## Ba₂Y₂ZnW₂O₁₂ (space group R3̄, no. 148), at 300 K
ML-r2SCAN meta-GGA results
κL: 2.54 W/(m K)